formula  symmetry  case  functional  result
SnCeF7  P21/m  -  ML-r2SCAN shifted to the HSE06 gap  static index of refraction (electronic only) 1.48
KFe6Al4Ag2  P4/mmm  -  ML-r²SCAN  net spin moment 0.73 Bohr magnetons per atom
C2F9Bi5O7  I222  -  ML-r2SCAN+rVV10  hole DOS mass m_dh 6 m_e
In2CuBr4F3  C2/m  -  ML-r²SCAN  κ_min 0.39 W/mK
Rb2Ge2S5  C2/c  for T = 300 K  ML-r2SCAN+rVV10  median phonon MFP for thermal transport 13 nm
Sn5Ga2Al  Cmmm  -  ML-r²SCAN  mean sound velocity v_m 1.5 km s⁻¹
Y7PtS5  C2/m  -  ML-r²SCAN  SOC-corrected cohesive energy 5.7 eV per atom
Mn6Co2NiRh3  P4mm  -  ML-r²SCAN  Debye temperature θ_D 450 K
rhombohedral Bi2Se3(0001)/hexagonal WSe2(0001) heterojunction  -  -  ML-r2SCAN+rVV10 with HSE06 band edges  conduction-band edge of Bi2Se3 above that of WSe2 -1.9 eV
Be5ZnN4  Pmmn  -  ML-r²SCAN  estimated hydrostatic deformation potential of the gap (dE_g/dlnV) -1.7 eV
DyNiAc  P-62m  -  ML-r²SCAN  C33 72 GPa
KLa2TaO6  P21/c  for T = 300 K  ML-r²SCAN  coherences' conductivity κ_C as a percentage of total lattice thermal conductivity 19
CuPdSe3  P21/m  -  ML-r²SCAN  transverse speed of sound 1.7 km s⁻¹
Zr6C2N  P-3m1  -  ML-r²SCAN  ρ_0 × λ 20 ×10⁻¹⁶ Ω m²
Pd2Cu2Ag2Ti  C2/m  -  ML-r²SCAN  mean atomic volume 15 Å^3/atom
K2As2S6  I-4  -  ML-r2SCAN+rVV10 and r2SCAN  binding energy E_pol of a hole polaron 65 meV
FeCo6Ni5  Cmmm  -  ML-r²SCAN  lattice vibrational free energy at 298 K 1 meV per atom
Mg2Co3S8  R-3m  -  ML-r²SCAN  energy by which FM order is favored over the best competing order 2 meV per magnetic atom
Ti5C4H  C2/m  -  ML-r²SCAN  interband ε_2 at 0.75 eV 27
cubic YSe(100)/cubic ZnSe(110)  -  -  ML-r2SCAN+rVV10  d_min (film–substrate) 2.8 angstrom
SrBaP2O7  P21/c  -  ML-r2SCAN+U  lattice vibrational free energy at 50 K 84 meV per atom
K2BeCl4  P21/c  -  ML-r²SCAN  averaged LO-phonon energy E_LO 24 meV
KNaCrO4  Cmcm  -  ML-r²SCAN  bandgap (r2SCAN, SOC not included) 3.1 eV
TaVW2  P4/mmm  -  ML-r²SCAN  largest intraband plasma frequency 7.9 eV
YThSb2  Cm  -  ML-r²SCAN  minimum unscreened plasma energy over polarizations 3.4 eV
TmRuWAuO8  P2/c  -  ML-r2SCAN and HSE06  I_IR of the strongest band 2854 km/mol
CaMn(SeO4)2  R-3  for T = 300 K  ML-r2SCAN+U  frequency ω at which the normalized cumulative κ_L reaches 50% 64 1/cm
Fe2Al6Ag  C2/m  -  ML-r²SCAN  minimum unscreened plasma energy over polarizations 2.4 eV
Hf8Al2Zn7Rh7  P-43m  -  ML-r2SCAN+rVV10  average interband dielectric loss factor ε″ over the 800–2500 nm band 35
Zn3Fe3NbSi2O14  P321  for T = 300 K  ML-r2SCAN+U  thermal diffusivity of the lattice 0.8 mm²/s
Nb2V3Si4O18  Pbca  -  ML-r2SCAN+U+rVV10  estimated hydrostatic deformation potential of the gap (dE_g/dlnV) 1.1 eV
NaTlCrO4  Cmcm  -  ML-r²SCAN  effective hole mass along the crystallographic c axis 1.3 m_e